Estimates, from a fitted model

Columns: ML-estimated band gap [eV]; ML-estimated formation energy [eV per atom]; ML-estimated θ_D [K]; ML-estimated bulk modulus [GPa]
SbP is 0.82, -0.04, 253, 42
Sc2CoPbO6 is 2.10, -2.51, 441, 170
Co0.7Fe0.3O is 2.48, -1.36, 468, 160
GeBi6S10 is 1.07, -0.34, 197, 41
K2Ti3O7 is 3.37, -3.06, 498, 100
Ga2AgSe2P is 1.74, -0.53, 254, 61
Si0.5Ti0.5O2 [Fd-3m] is 4.34, -3.16, 698, 180
Er0.25Gd0.75Cu3S3 is 1.60, -1.03, 286, 80
Rb2Li13ScNi2Cl22 is 3.95, -1.97, 287, 26
Ca1.9Mg0.1Si is 1.27, -0.55, 379, 43
Zr0.54Hf0.46O2 is 5.23, -3.84, 526, 180
Rb3Sb2Cl9 is 2.80, -1.54, 167, 15
As2Se5 is 1.80, -0.08, 159, 14
K2NaGa0.25Al0.75Sb2 is 1.08, -0.56, 200, 22
RbPS3 [Pm-3m] is 2.83, -0.82, 174, 12
Y4N2Se2O is 2.33, -2.45, 319, 90
Ag3SBr0.9I0.1 is 1.06, -0.24, 141, 44
Ba6Ga4Co14O33 is 1.21, -1.89, 373, 120
Cu2ZnSn0.2Ge0.8S4 is 1.98, -0.58, 339, 80
CdPTe3 is 1.48, -0.19, 155, 30
NaGdTe2 is 2.13, -1.50, 186, 30
K3Sm0.99Ce0.01P2O8 is 7.32, -2.94, 401, 56
Cs2KBr3O9 is 5.45, -0.77, 202, 17
TlLaGa4Se8 is 2.33, -0.99, 204, 37
Ba0.96Ca0.04YZn3GaO7 is 3.74, -2.50, 400, 120
CaNi0.04As2Fe1.96 is 0.33, -0.59, 246, 63
Bi2Ge2Se3Te2 is 0.45, -0.31, 179, 44
Ba3Ce2NiGe2O12 is 2.76, -2.89, 357, 100
Ag2InAlSe4 is 1.88, -0.59, 188, 50
Li3Ca0.12Sr0.88MnN3 is 1.15, -0.73, 506, 75
Sr2Ag6CoO6 is 1.62, -1.13, 232, 90
RbLi0.92Ag0.08S [P4/nmm] is 3.24, -1.34, 251, 26